Estimates for ideal, clean interfaces

We ran ML-estimated r²SCAN+rVV10 on Cu3Au (111) bonded to Y-ended YB2 (11−21) (aluminium diboride type) (remark: this method has passed no lab check, and failed one on pairs that react) and found that its interfacial work of separation is 2.33 J m-2.

When a Tm (0001) [P63/mmc]/CdBr2 (0001) [P63mc] [4H polytype] junction is calculated with ML-estimated r²SCAN+rVV10 (remark: this method failed a lab check: work of separation), the interfacial work of separation is 1.13 J m-2.

When a BaNbO3 (100) [Pm-3m]/ScB2 (10-11) [P6/mmm] junction is calculated with ML-estimated r²SCAN+rVV10, the interfacial work of separation is 2.33 J m-2.

When a Ti6Ge5 (110) [Ibam]/V2C (110) [Pbcn] junction is calculated with ML-estimated r²SCAN+rVV10, the interfacial work of separation is 4.39 J m-2.

When a RbAgO (101) [I4/mmm]/Ge2ON2 (100) [Cmc21] junction is calculated with ML-estimated r²SCAN+rVV10, the interfacial work of separation is 1.5 J m-2.

When Fm-3m ThN(111) on Pm-3m Ni3Si(111) is calculated with ML-estimated r²SCAN+rVV10, the interfacial work of separation is 3.98 J m-2.

When I-42d CuGaS2(110) on I4/mmm CsAuCl3(112) is calculated with ML-estimated r²SCAN+rVV10, the interfacial work of separation is 0.43 J m-2.

We ran ML-estimated r²SCAN+rVV10 on Cmcm HfSi2(001) on P-31m Ta2N(11-2-1) and found that its interfacial work of separation is 4.06 J m-2.